Predictions of a model fitted to DFT for materials that may not exist (not first-principles results)

ML-r2SCAN run on TiN on GaAs(110) finished: interface energy = 1.87 J/m²
ML-r²SCAN with HSE06 band edges run on CuHfF7 (space group P21, monoclinic), vacant fluorine site (remark: further charges may be stable) finished: transition level above valence band (+1/0) = 2.17 eV
ML-r²SCANh run on SrGeIrO6 (space group P312, trigonal) finished: electronic permittivity = 4.98
ML-r²SCAN+rVV10 with HSE06 band edges run on Pd(001) on GaN(10−10) finished: electron barrier = 1.79 eV
ML-r²SCAN with HSE06's shift run on amorphous Sb31S69 (remark: a learned potential made the glass; this method failed a lab check) finished: predicted Tauc gap = 1.77 eV
ML-r²SCAN with HSE06 band edges run on Ta5Si3/AlGaN2(10-10) interface (remark: this method failed a lab check) finished: electron barrier = 1.66 eV
ML-r2SCAN run on SrCa3CdO5 (space group R-3m, rhombohedral), T = 300 K finished: isotopically pure lattice thermal conductivity = 6.0 W/(m K)
ML-r2SCAN run on Ca3SnH2 (space group Cmcm, orthorhombic) finished: electron effective mass = 0.29 electron masses